InOF(100)/SnTe(111) was studied in ML-r2SCAN+rVV10 with HSE06 band edges, where its valence band offset Ev(InOF) − Ev(SnTe) equals -3.8 eV.